ML-PBE0 predicts that ZnHfBr₆ in R-3 has an estimated least direct gap of 4.68 eV.
ML-r2SCAN meta-GGA gives Ta₃Cu₂Sn in P-3m1 an interband ε2 (0.5 eV) of 58.